Neural-network predictions:

According to ML-r²SCAN+U, Mn2BaF6 [P42/mnm] has a B0 of 71 GPa.
According to ML-hybrid DFT (HSE06), Pt2ThS4 [I41/a] has a predicted band gap of 2.01 eV.
According to ML-hybrid DFT (HSE06), 54.2HfO2-16.8La2O3-12.3Al2O3-16.8SiO2 glass (mol%) (remark: a learned potential made the glass) has a predicted band gap (tail states included) of 5.37 eV.
At the ML-DFT (r2SCAN) level, SiO2/HfO2 (amorphous, oxide dipole layer with Rb/Ge = 50/50) (remark: a learned potential made the glass; this method failed a lab check; the HfO2 is largely crystalline) shows a threshold voltage shift ΔVth of -1.126 V.